# Surrogate-model predictions for materials that may not exist (not simulated directly)

[ML-r²SCAN+D3] a-Se-As-Ge-Sb (28 at.% As, 21 at.% Ge and 19 at.% Sb, balance Se) (remark: a learned potential made the glass): formation energy per atom = -0.03 eV/atom